- Cs$_{3}$KTe$_{2}$F$_{14}$ (space group C2/c): ML-r2SCAN0 static dielectric constant 6.13
- Ra$_{3}$Ta$_{2}$VO$_{9}$ (space group P2$_{1}$/m): ML-r2SCAN+U and HSE06 static dielectric constant 23.7
- MnIrSi$_{3}$ (space group Pbcn): ML-DFT-r2SCAN static dielectric constant 55.2
- VBO$_{4}$ (space group I$\bar{4}$): ML-DFT-r2SCAN static dielectric constant 6.8
- GaNi$_{2}$BiRh$_{4}$O$_{11}$ (space group P1): ML-r2SCAN+U and HSE06 static dielectric constant 14.8
- AgScS$_{2}$ (space group R3m): ML-r2SCAN and PBEsol+U static dielectric constant 19.1
- barium carbonate (space group R3m): ML-DFT-r2SCAN static dielectric constant 8.3
- CrInGa2Ag2Te7 (space group P-1): ML-r2SCAN and r2SCAN+rVV10 static dielectric constant 14.1
- Mn$_{4}$V$_{2}$O$_{9}$ (space group P$\bar{3}$c1): ML-HSEsol static dielectric constant 23.1
- NbIrSe$_{4}$ (space group Cm): ML-r2SCAN and r2SCAN+rVV10 static dielectric constant 18.1
- cesium hexachlororhenate (space group Fm$\bar{3}$m): ML-r2SCAN and r2SCAN+rVV10 static dielectric constant 4.87
- Cd2CrPO6 (space group P21/m): ML-r2SCAN+U and HSE06 static dielectric constant 13.6
- ZnZrSb$_{2}$O$_{6}$ (space group P$\bar{3}$m1): ML-r2SCANh static dielectric constant 14.9
- CaMnAlO4 (space group Pnma): ML-r2SCAN+U and HSE06 static dielectric constant 11.2
- Li$_{3}$HoI$_{6}$ (space group C2): ML-r2SCAN+rVV10 static dielectric constant 10.4
- Ni$_{3}$Ge$_{4}$PtO$_{12}$ (space group C2/m): ML-PBEsol+U static dielectric constant 10.3
- YHfF$_{7}$ (space group P2$_{1}$): ML-DFT-r2SCAN static dielectric constant 7.1
- C$_{13}$H$_{12}$ClNO (space group P2$_{1}$): ML-DFT-r2SCAN static dielectric constant 3.85
- SrGe$_{7}$P$_{12}$ (space group R$\bar{3}$): ML-DFT-r2SCAN static dielectric constant 20.7
- Bi$_{2}$CuInO$_{6}$ (space group Cmc2$_{1}$): ML-DFT-r2SCAN static dielectric constant 28.3
- Sr$_{4}$GeTe$_{2}$ (space group Pbam): ML-HSEsol static dielectric constant 15.4
- Mn$_{3}$Ga$_{12}$Hg$_{5}$Bi$_{4}$S$_{32}$ (space group Pm): ML-r2SCAN and r2SCAN+rVV10 static dielectric constant 15.2
- Fe2V2O7 (space group Fdd2): ML-r2SCAN+U, with HSE06's ε∞ static dielectric constant 14.7
- hexagonal Co₃NaSe₃ (space group P6₃/m): ML-r2SCAN+rVV10 and HSE06 static dielectric constant 13.3
- Ce2O2BrCl (space group P21): ML-r2SCAN+U and HSE06 static dielectric constant 16.1
- K$_{6}$MgBe$_{2}$Ge$_{3}$Se$_{12}$ (space group I$\bar{4}$m2): ML-r2SCAN and r2SCAN+rVV10 static dielectric constant 8.1
- Ba$_{2}$Li$_{2}$Be$_{2}$ZnBi$_{4}$ (space group Cmc2$_{1}$): ML-HSEsol static dielectric constant 19.9
- CaZnZr$_{2}$O$_{6}$ (space group P4$_{2}$mc): ML-r2SCANh static dielectric constant 36.9
- LaGdAl2O6 (space group Pbca): ML-r2SCAN and HSE06 static dielectric constant 22.0
- C$_{2}$H$_{5}$CaN$_{3}$O$_{5}$Zr (space group P$\bar{1}$): ML-r2SCAN and r2SCAN+rVV10 static dielectric constant 6.8
- SmVO$_{3}$ (space group P$\bar{1}$): ML-r2SCAN+U and HSE06 static dielectric constant 18.6
- K$_{2}$Ni$_{3}$O$_{4}$ (space group Fddd): ML-DFT-r2SCAN static dielectric constant 8.5